Estimated by a model fitted to DFT

the VP(10$\bar{1}$0)/LuS(100) interface was studied in ML-r2SCAN+rVV10, where its work of interfacial separation equals 1.66 J/m^2.

the Nb$_2$Se$_3$(10$\bar{1}$)/BaAg$_5$(11$\bar{2}$1) interface was studied in ML-r2SCAN+rVV10, where its work of interfacial separation equals 1.01 J/m^2.

Within ML-r2SCAN+rVV10, the Cu(100)/CuBr(100) interface (remark: this method failed a lab check: work of separation) is found to have a work of interfacial separation of 1.3 J/m^2.

the LaRh(010)/ZrSi$_2$(010) interface was studied in ML-r2SCAN+rVV10, where its work of interfacial separation equals 2.75 J/m^2.